Estimates from a network trained on simulations for possibly hypothetical materials (not first-principles results)

Calculations on InHgBiS4 in Imma with ML-r²SCAN shifted to the HSE06 gap yield a birefringence Δn at long wavelengths of 0.05.
Calculations on CsNaZrCl6 in P312 with ML-r²SCAN+U+rVV10 shifted to the HSE06 gap yield a birefringence Δn at long wavelengths of 0.003.
Calculations on NiTa3ZrGe2O13 in P2_1 with ML-r²SCAN+U shifted to the HSE06 gap yield a birefringence Δn at long wavelengths of 0.08.
With ML-r²SCAN+rVV10 shifted to the HSE06 gap, we obtain for Tl2KBSe3 in P2_1/m a birefringence Δn at long wavelengths of 0.3.
Calculations on NaYPo2 in R-3m with ML-r²SCAN shifted to the HSE06 gap + spin-orbit coupling yield a birefringence Δn at long wavelengths of 0.27.
With ML-r²SCAN shifted to the HSE06 gap, we obtain for SbAs5S in P-1 a birefringence Δn at long wavelengths of 0.3.
Calculations on Cu3Na2RbAs2 in R-3m with ML-r²SCAN shifted to the HSE06 gap yield a birefringence Δn at long wavelengths of 0.4.
Calculations on SrCa5Te6 in C2/m with ML-r²SCAN+rVV10 shifted to the HSE06 gap yield a birefringence Δn at long wavelengths of 0.0011.